Neural-network predictions (not first-principles results)

Calculations on MgRe2N4 in P-3m1 with ML-r2SCAN yield a volume-normalised absorption cross-section of a small spherical particle in water over 700–1350 nm of 5.35 μm²/μm³.

With ML-r2SCAN, we obtain for PtMn2As6 in Immm a volume-normalised absorption cross-section of a small spherical particle in water over 700–1350 nm of 4.08 μm²/μm³.